Machine-learning estimates, not calculations

- LaZn(100)/lanthanum hafnate (110) interface: estimated r2SCAN+rVV10 (remark: this method failed a lab check: work of separation) work of separation 1.05 J m⁻²
- ZrRu(111)/ZrW2(111) interface: estimated r2SCAN+rVV10 work of separation 5.07 J m⁻²
- titanium ditelluride (0001)/Zr5Al3C(10-11) interface: estimated r2SCAN+rVV10 work of separation 1.47 J m⁻²
- iridium(111)/zinc monoantimonide (010) interface: estimated r2SCAN+rVV10 (remark: this method failed a lab check: work of separation) work of separation 2.56 J m⁻²
- hexagonal niobium nitride (10-10)/PtCoO2(0001) interface: estimated r2SCAN+rVV10 work of separation 4.2 J m⁻²
- Ru7B3(10-10)/ScNi2(100) interface: estimated r2SCAN+rVV10 work of separation 4.51 J m⁻²
- niobium carbide (100)/β-MoTe2(001) interface: estimated r2SCAN+rVV10 work of separation 0.83 J m⁻²
- ruthenium(10-10)/titanium aluminum carbide 312 (0001) interface: estimated r2SCAN+rVV10 work of separation 5.83 J m⁻²
- Pt2B(0001)/TiGa3(101) interface: estimated r2SCAN+rVV10 work of separation 3.56 J m⁻²
- thallium chloride (110)/tantalum(V) nitride (001) interface: estimated r2SCAN+rVV10 work of separation 1.04 J m⁻²
- aluminum diboride (0001)/silver aluminum sulfide (103) interface: estimated r2SCAN+rVV10 (remark: this method failed a lab check: work of separation) work of separation 1.05 J m⁻²
- rhodium(001) coating on Mo-terminated strontium molybdate(IV) (001) (cubic perovskite structure): estimated r2SCAN+rVV10 (remark: this method has passed no lab check, and failed one on pairs that react) work of separation 3.01 J m⁻²
- Cmcm NiB(110) on Fm-3m ScSe(100): estimated r2SCAN+rVV10 work of separation 2.6 J m⁻²
- thallium(III) fluoride (010)/hafnium silicate (110) interface: estimated r2SCAN+rVV10 work of separation 1.27 J m⁻²
- rhombohedral germanium telluride (11-20)/chromium nitride (100) interface: estimated r2SCAN+rVV10 work of separation 0.88 J m⁻²
- cobalt monogermanide (100)/silicon disulfide (110) interface: estimated r2SCAN+rVV10 (remark: this method failed a lab check: work of separation) work of separation 0.53 J m⁻²
- Nb(110) on BeO(11−20) (wurtzite structure): estimated r2SCAN+rVV10 (remark: this method failed a lab check: a work of adhesion's change between two substrates) work of separation 1.32 J m⁻²
- P-6m2 WC(10-10) on Amm2 BaTiO3(100): estimated r2SCAN+rVV10 (remark: this method failed a lab check: work of separation) work of separation 1.43 J m⁻²
- nickel ditelluride (0001)/pentavanadium trisilicide (100) interface: estimated r2SCAN+rVV10 work of separation 2.76 J m⁻²
- nickel oxide (100)/iron diarsenide (101) interface: estimated r2SCAN+rVV10 work of separation 1.07 J m⁻²
- tungsten disilicide (110)/aluminum phosphide (100) interface: estimated r2SCAN+rVV10 (remark: this method failed a lab check: work of separation) work of separation 2.01 J m⁻²
- P4/mcc NbTe4(100) on I4/mmm OsAl2(001): estimated r2SCAN+rVV10 (remark: this method failed a lab check: work of separation) work of separation 1.1 J m⁻²
- nickel disilicide (111)/LiPd(0001) interface: estimated r2SCAN+rVV10 work of separation 3.15 J m⁻²
- titanium disilicide (001) (Cmcm)/KErTe2(10-11) interface: estimated r2SCAN+rVV10 (remark: this method failed a lab check: work of separation) work of separation 0.61 J m⁻²
- tantalum diarsenide (20-1)/NbRu(101) interface: estimated r2SCAN+rVV10 work of separation 3.34 J m⁻²
- Ta2Ni(101)/ScPd3(100) interface: estimated r2SCAN+rVV10 work of separation 4.31 J m⁻²
- Pmmn Cu3Al(100) on R-3m Ti5Al2C3(0001): estimated r2SCAN+rVV10 work of separation 4.03 J m⁻²
- zirconium trialuminide (101)/tantalum nitride (10-10) (P-62m) interface: estimated r2SCAN+rVV10 work of separation 3.58 J m⁻²
- YGe(010)/scandium trialuminide (100) interface: estimated r2SCAN+rVV10 work of separation 2.98 J m⁻²
- copper(111)/PdCu3(100) interface: estimated r2SCAN+rVV10 work of separation 3.4 J m⁻²
- iron monoboride (001)/YMg(100) interface: estimated r2SCAN+rVV10 work of separation 2.65 J m⁻²
- Im-3m K(100) on P-3m1 SrMg2As2(0001): estimated r2SCAN+rVV10 (remark: this method failed a lab check: work of separation) work of separation 0.35 J m⁻²